Estimated by a model fitted to DFT

Q: What does ML-HSE06 give for the Fe_Ga-O_i complex in zinc-blende GaP?
A: The binding energy of the pair in charge state 0 is 0.22 eV.

Task: estimate the surrogate r2SCAN result for Fe_C bound to a nearest-neighbour C vacancy in charge state +2 in 4H-SiC.
Answer: migration enthalpy 5.55 eV

Task: estimate the ML-HSE06 result for the Be_Hf-Sn_Hf pair in monoclinic HfO2 in P21/c.
Answer: binding energy (positive if they attract) (Fermi level at the conduction band's bottom) -0.16 eV

Q: What does ML-estimated HSE06 give for the Si vacancy as a nearest neighbour of one Cr atom in an interstitial position in low quartz (SiO2) (remark: shallow levels aren't counted)?
A: The -3/-4 charge-state transition energy above the VBM is 7.59 eV.

Q: What does ML-predicted HSE06 give for a Ta_Al substitution next to a lithium interstitial in theta-Al2O3 in C2/m?
A: The binding energy (positive if they attract) (between neutral defects) is 1.36 eV.

Q: What does ML-estimated HSE06 give for the K interstitial adjacent to one Sc atom in place of a host Hf atom in Hf0.5Zr0.5O2 in hafnia's polar orthorhombic form, with Hf and Zr in alternate (001) planes (remark: shallow levels aren't counted)?
A: The thermodynamic charge transition level (0/-2) from the valence band is 5.49 eV.

Task: estimate the estimated HSE06 result for a nearest-neighbor pair of substitutional Sr on the B sublattice and Si in place of one B atom in cubic BN (remark: shallow levels aren't counted).
Answer: transition level for +2/+1 relative to the VBM 0.44 eV

Task: estimate the ML-predicted HSE06 result for Nb on Al's site next to Si on N's site in wurtzite AlN.
Answer: binding energy with the Fermi level at the conduction band's bottom 0.54 eV

Q: What does ML-estimated HSE06 give for Na on Ga's site next to a vacancy of Ga in wurtzite GaN?
A: The complex binding energy, Na_Ga(-1) + v_Ga(0) → Na_Ga–v_Ga(-1) is 1.72 eV.

Q: What does ML-estimated HSE06 give for P on O's site next to Zr on Y's site in bixbyite Y2O3?
A: The binding energy of the +2 complex is 0.3 eV.

Task: estimate the ML-predicted HSE06 result for a B_Ga substitution next to titanium on the gallium site in zinc-blende GaAs.
Answer: complex binding energy with E_F at the valence band's top -0.03 eV

Task: estimate the surrogate HSE06 result for the nearest-neighbour configuration of Ti at a site normally held by W and one Be atom in place of a host W atom in 2H-WSe2.
Answer: equilibrium binding energy at the valence band's top 0.59 eV

Q: What does ML-HSE06 give for substitutional Al on the Zn site directly beside the Mn interstitial in wurtzite ZnO in P63mc (remark: shallow levels aren't counted)?
A: The E(+2/+1) − E_VBM is 1.53 eV.

Task: estimate the estimated HSE06 result for a complex of a Cu_Ga substitution and an extra, interstitial Li atom in β-Ga2O3 in C2/m (remark: shallow levels aren't counted).
Answer: transition level below conduction band (+1/0) 2.94 eV

Q: What does surrogate HSE06 give for substitutional titanium on the lanthanum sublattice next to a vacant oxygen site in rhombohedral perovskite LaAlO3?
A: The complex binding energy, Ti_La(0) + v_O(0) → Ti_La–v_O(0) is 0.23 eV.

Q: What does ML-estimated HSE06 give for substitutional Lu on the In site paired with substitutional Ga on the In site at nearest-neighbour distance in bixbyite In2O3 (remark: shallow levels aren't counted)?
A: The +1/0 transition level relative to the CBM (downward) is 2.25 eV.